# Machine-learning estimates for possibly hypothetical materials

ML-DFT (r2SCAN) predicts that ZnSr3Ba6 (space group P2_1/m, No. 11) has an electronic density of states at the Fermi level N(EF) of 0.81 per eV per atom.